Q: What does ML-r²SCAN give for La1 Zr1 (Pmma, No. 51)?
A: The lowest plasma frequency is 2.97 eV.

Q: What does ML-r²SCAN give for H1 Li1 O3 Tb2 (R-3, No. 148)?
A: The highest phonon frequency is 1228 cm-1.